A fitted model's guesses for possibly hypothetical materials (not calculations).

Q: What does ML-r2SCAN+rVV10 with HSE06 band edges give for monolayer ZrNCl on TiN(110) (remark: this method failed a lab check)?
A: The electron barrier is -0.17 eV.